ML estimates for known or invented materials

orthorhombic NaO3 (Aea2) / ML-r2SCAN with spin–orbit coupling / valence-band spin splitting Δ_v: 0.01 meV
tetragonal Cu2HgSiTe4 (I-42m), 300 K / ML-r2SCAN+rVV10 / lattice thermal diffusivity α_L: 1.76 mm²/s
orthorhombic Mn2CrCoP6Ir2 (Pmn21) / ML-r2SCAN / fractional change in magnetic moment per fractional change in volume: 2.04
LaPd5/6H-SiC(0001) stack / ML-r2SCAN with HSE06 band edges (remark: this method failed a lab check) / Schottky barrier Φ_p: 1.67 eV